Output of a DFT surrogate for known or invented materials:

UNi2Ge2 (P6_3/mmc) by ML-r2SCAN -> real permittivity ε′ at 633 nm 0.7